Estimates, from a fitted model

# ML-estimated electron work function [electron volts]; ML-estimated formation enthalpy [eV/atom]
B₅.₈₆La₀.₂₅Yb₀.₇₅ = 3.08 -0.51
CO₆NSnBr₃ = 5.62 -0.67
Mg₀.₃₆₁₅Al₀.₃₆Fe₂.₀₄₈₅O₄ = 5.34 -2.1
NaNiP = 2.26 -0.54
AlInAs2 = 4.64 -0.44
Zr₂GeO₆ = 5.17 -3.2
Pb₂SI₆ = 4.90 -0.31
Au₀.₉Rh₀.₁ = 5.25 0.03
In₁.₉₅Co₀.₀₅O₃ = 4.51 -1.9
Cr₂Si = 4.46 -0.28
K2CsS2 = 2.91 -1.2
NiPdO2 = 5.28 -1.0
La0.77Sr0.23B6 = 2.53 -0.50
EuCuTeF = 4.12 -2.1
Eu0.02La0.98B6.09 = 2.80 -0.55
HoGaO3 (P63cm) = 4.34 -3.1
Nb₂GeTe₄ = 4.48 -0.55
Pt₀.₉₉Nd₀.₀₁ (#225) = 5.75 -0.01
Nb₀.₀₉₈₉Ti₄.₈₄₅₁Ge₂.₇₃₆Zn₀.₃₂ = 4.08 -0.66
Al₄O₇ = 5.22 -3.4
La0.07Ba0.93B6 = 3.19 -0.48
CeAuSeBr4 = 5.03 -1.2
AlH₅CCl₃N₂ = 5.16 -0.75
Ba₀.₀₅La₀.₉₅B₆.₀₉ = 2.71 -0.55